diamond(110) covered by Cr₃Ge; ML-r²SCAN with HSE06 band edges (remark: this method failed a lab check); Ec − EF at the interface: 4.12 eV